# Approximate values from a learned model for real and hypothetical materials

ML-r²SCAN+rVV10 with HSE06 band edges predicts that cubic Ge(110) covered by tetragonal AgAlS2(101), lattice match 2 has a valence band offset (film relative to the substrate) of -1.80 eV.
ML-r²SCAN+rVV10 with HSE06 band edges gives P-43m Cu3VS4(100) on P2/c ScTaO4(11-1) a valence band offset (film relative to the substrate) of 2.91 eV.
ML-r²SCAN+rVV10 with HSE06 band edges gives Pnma SrIn2O4(001) on Pnma LaGaO3(001) a valence band offset (film relative to the substrate) of 0.03 eV.
ML-r²SCAN+rVV10 with HSE06 band edges gives trigonal BaMg2P2(10-11) covered by tetragonal MgF2(100) a valence band offset (film relative to the substrate) of -6.50 eV.
ML-r²SCAN+rVV10 with HSE06 band edges gives orthorhombic AgCd2GaS4(110) covered by tetragonal BaZrN2(001) a valence band offset (film relative to the substrate) of 1.24 eV.
ML-r²SCAN+rVV10 with HSE06 band edges predicts that cubic Ge(111) covered by orthorhombic LaYO3(100) has a valence band offset (film relative to the substrate) of -3.59 eV.
ML-r²SCAN+rVV10 with HSE06 band edges predicts that cubic CdSe(110) covered by trigonal Te(10-10), lattice match 3 has a valence band offset (film relative to the substrate) of 1.11 eV.
ML-r²SCAN+rVV10 with HSE06 band edges gives tetragonal CuInSe2(101) covered by hexagonal CuScO2(10-10) a valence band offset (film relative to the substrate) of -0.93 eV.
ML-r²SCAN+rVV10 with HSE06 band edges gives orthorhombic ThSe2(001) covered by rhombohedral Bi2GeTe4(0001) a valence band offset (film relative to the substrate) of -0.42 eV.
ML-r²SCAN+rVV10 with HSE06 band edges gives tetragonal CuGaTe2(110) covered by orthorhombic CaSO4(010) a valence band offset (film relative to the substrate) of -4.00 eV.
ML-r²SCAN+rVV10 with HSE06 band edges gives hexagonal LaSeF(10-12) covered by cubic LiCl(100), lattice match 2 a valence band offset (film relative to the substrate) of -2.44 eV.
ML-r²SCAN+rVV10 with HSE06 band edges predicts that cubic Ag2O(110) covered by cubic MgO(100) has a valence band offset (film relative to the substrate) of -1.07 eV.
ML-r²SCAN+rVV10 with HSE06 band edges gives cubic Ge(111) covered by cubic PbSe(110) a valence band offset (film relative to the substrate) of -0.53 eV.
ML-r²SCAN+rVV10 with HSE06 band edges gives monoclinic Ga2O3(100) covered by rhombohedral NaTmS2(10-14) (remark: 4f levels left out) a valence band offset (film relative to the substrate) of 2.24 eV.
ML-r²SCAN+rVV10 with HSE06 band edges gives Cmcm Ca3VN3(001) on R-3m Sr3V2O8(01-15), fit 2 a valence band offset (film relative to the substrate) of 3.56 eV.
ML-r²SCAN+rVV10 with HSE06 band edges predicts that cubic BaSnO3(100) covered by tetragonal ZrO2(100) has a valence band offset (film relative to the substrate) of -0.27 eV.
ML-r²SCAN+rVV10 with HSE06 band edges gives tetragonal SnO2(100) covered by monoclinic ZrO2(11-1) a valence band offset (film relative to the substrate) of 0.51 eV.
ML-r²SCAN+rVV10 with HSE06 band edges predicts that tetragonal LuVO4(110) covered by SiO2(001) [P41212] has a valence band offset (film relative to the substrate) of -0.06 eV.
ML-r²SCAN+rVV10 with HSE06 band edges gives cubic LuNiSb(110) covered by tetragonal SrMoO4(001) a valence band offset (film relative to the substrate) of -4.61 eV.
ML-r²SCAN+rVV10 with HSE06 band edges predicts that cubic SrTiO3(100) covered by cubic NaF(100), lattice match 2 has a valence band offset (film relative to the substrate) of -2.65 eV.
ML-r²SCAN+rVV10 with HSE06 band edges predicts that tetragonal CuInS2(110) covered by hexagonal BeO(0001)A has a valence band offset (film relative to the substrate) of -3.52 eV.
ML-r²SCAN+rVV10 with HSE06 band edges gives Fm-3m Li2Se(111) on Fm-3m Li2O(111) a valence band offset (film relative to the substrate) of 0.86 eV.
ML-r²SCAN+rVV10 with HSE06 band edges predicts that cubic In2O3(100) covered by orthorhombic MgSiN2(120) has a valence band offset (film relative to the substrate) of 1.25 eV.
ML-r²SCAN+rVV10 with HSE06 band edges gives orthorhombic BaSi2O5(100) covered by cubic CsF(100) a valence band offset (film relative to the substrate) of -0.76 eV.